Estimates, from a fitted model

Columns: ML-estimated Debye temperature [K]; ML-estimated enthalpy of formation [eV/at.]; ML-estimated thermal conductivity [W/(m K)]; ML-estimated atomic volume [Å³]
Mg₂Ta intermetallic [I4/mcm, No. 140], 294 0.10 18.1 20.1
Hf₀.₅Ti₀.₅Se₂ (hafnium titanium selenide), 208 -1.3 2.75 23.0
Ni₂As (nickel arsenide) [P4/nmm, No. 129], 301 -0.29 14.3 12.26
TaSe₁.₅₇Te₀.₄₃, 177 -0.8 5.2 22.8
CoH4C5N3, 303 0.15 3.15 12.15
ErSi₄Rh₄, 428 -0.9 16.1 14.90
Na₃Bi₀.₉₇As₀.₀₃ (sodium bismuth arsenide), 200 -0.46 1.41 30.7
BaLiTe2, 176 -1.4 6.0 32.0
Ba3La2Sn3, 170 -0.74 0.94 39.1
Mo₀.₉₆Re₀.₀₄ intermetallic, 451 -0.01 110 15.49
ZrTiW intermetallic [Im3̄m, No. 229], 240 -0.05 18.8 18.71
Ta₀.₉W₀.₁B (tantalum tungsten boride), 569 -0.78 48.2 11.12
LaCo₂B₂C, 492 -0.44 23.6 11.78
BaPt₂Ge₂ (barium platinum germanide), 206 -0.8 11.2 21.4
EuIr₂Ge₂ (europium iridium germanide), 228 -0.76 14.7 18.23
Zn₀.₈₅Ga₀.₁₅ intermetallic, 324 -0.05 65 15.61